Values estimated by a neural network:

[ML-r²SCAN] Sn₁₈Ni₂₀Ga₅Ca in Cmmm: √⟨v_F²⟩ = 4.70 ×10⁵ m/s
[ML-r2SCAN shifted to the HSE06 gap] AlLi₂CsO₃ in I4/mmm: photovoltaic efficiency limit of a 0.5 μm film from direct optical transitions = 0.0 %
[ML-HSE06] TaTiZr₂Pb₂BaKS₁₂ in Pm: predicted Eg^dir = 1.31 eV
[ML-r2SCAN with spin–orbit coupling] C₁₃H₁₄AgClZr₂O₄S₂ in P1̄: valence-band spin-splitting strength αv = 0.0000 eV Å
[ML-r²SCAN] Al₆KO₂N₅ in P4̄m2: polaron-renormalized hole effective mass = 5.0 m_e
[ML-r²SCAN] Sn₄AgIr in P4₂/mbc: lowest-energy plasmon = 14.1 eV
[ML-r²SCAN] Al₁₂Pd₇Fe₂ in Amm2: ρ0 × λ = 23.4 ×10⁻¹⁶ Ω m²
[ML-r2SCAN+rVV10 with HSE06 band edges] Sn₂O₃ in R3̄, N-for-O substitution (N(O)), optimal growth conditions for forming the defect (remark: further charges may be stable): defect formation energy ΔHD,q (q = -1, EF = EV) = 3.08 eV